Predictions of a model fitted to DFT for known or invented materials (not calculations)

We ran ML-r2SCAN+D3 on amorphous Si0.22S0.78 (remark: a learned potential made the glass) and found that its formation energy per atom is -0.41 eV atom⁻¹. When monoclinic Bi4Si3Te in Pm is calculated with ML-PBEsol, the resistivity ρ at 300 K is 44.8 μΩ·cm. We ran ML-r2SCAN+rVV10 with HSE06 band edges on Fm-3m CsH(110) on Fm-3m CaSe(100) and found that its E_v(CsH) - E_v(CaSe) is -0.70 eV. We ran ML-r2SCAN+rVV10 on orthorhombic HfScRb2O3N in Pmm2 and found that its m_h is 1.21 m0. When a tetragonal CuInSe2 (110)/rhombohedral NaTmS2 (10-14) junction is calculated with ML-r2SCAN+rVV10 (remark: this method failed a lab check), the work of separation is 0.63 J/m^2. When a (110)-oriented surface of tetragonal Ru15Sn16Mn5 in I4/mmm is calculated with ML-r²SCAN, the E_surf is 1.31 J/m^2. We ran ML-r²SCAN on Cu and Sn on each other's sites in SrCuSn in P63/mmc (charge: 0) and found that its energy required to interchange two atoms on nearby lattice sites is 0.95 eV. We ran ML-r²SCAN on a ZrAs contact to c-BN (110) and found that its interfacial energy σ is 3.22 J/m^2.